Estimated by a model fitted to DFT

When a tetragonal ZnF2(100)/monoclinic YNbO4(22-1) stack is calculated with ML-predicted r2SCAN+rVV10, the work of separation is 1.26 J/m².
We ran ML-predicted r2SCAN+rVV10 on La(001) in contact with TaN-terminated tungsten carbide-structured TaN(10−11) (remark: this method has passed no lab check, and failed one on pairs that react) and found that its work of separation is 3.01 J/m².
We ran ML-predicted r2SCAN+rVV10 on a hexagonal Re(10-10)/palmierite-type Sr3V2O8(01-12) stack (remark: this method failed a lab check: work of separation) and found that its work of separation is 1.05 J/m².
When Fm-3m PbS(110) on Fm-3m NaBr(110) is calculated with ML-predicted r2SCAN+rVV10, the work of separation is 0.72 J/m².
We ran ML-predicted r2SCAN+rVV10 on Pnma TiSi(110) on Pm-3n V3Sn(100) and found that its work of separation is 4.04 J/m².
We ran ML-predicted r2SCAN+rVV10 on Fm-3m NbC(100) on I4/mmm TiGa3(001) and found that its work of separation is 2.36 J/m².
We ran ML-predicted r2SCAN+rVV10 on a hexagonal PdTe(10-10)/rhombohedral ZnGeO3(0001) stack (remark: this method failed a lab check: work of separation) and found that its work of separation is 0.44 J/m².
When R-3m YOF(0001) on P42/mnm ZnF2(110) is calculated with ML-predicted r2SCAN+rVV10, the work of separation is 0.54 J/m².
When Fm-3m Ac(111) on C2/m MgMoO4(110) is calculated with ML-predicted r2SCAN+rVV10 (remark: this method failed a lab check: work of separation), the work of separation is 1.49 J/m².
When a hexagonal Tm(10-10)/L12 NbIr3(110) stack is calculated with ML-predicted r2SCAN+rVV10, the work of separation is 5.01 J/m².
We ran ML-predicted r2SCAN+rVV10 on Im-3m Ir3Ge7(100) on P4/mmm CoPt(001) and found that its work of separation is 3.69 J/m².
We ran ML-predicted r2SCAN+rVV10 on an orthorhombic MgGeN2(100)/monoclinic In2Ge2O7(110) stack and found that its work of separation is 1.95 J/m².
We ran ML-predicted r2SCAN+rVV10 on a bcc Li(110)/cubic ScPt3(111) stack and found that its work of separation is 2.68 J/m².
We ran ML-predicted r2SCAN+rVV10 on P63/mmc Zr(10-10) on Fm-3m ZrO2(111) (remark: this method failed a lab check: work of separation) and found that its work of separation is 1.86 J/m².
We ran ML-predicted r2SCAN+rVV10 on Pt(001) in contact with Bi2O3(010) (remark: this method failed a lab check: a work of adhesion's change between two substrates) and found that its work of separation is 1.18 J/m².
When an orthorhombic HfSi2(010)/orthorhombic Cd2GeAs4(001) stack is calculated with ML-predicted r2SCAN+rVV10 (remark: this method failed a lab check: work of separation), the work of separation is 1.85 J/m².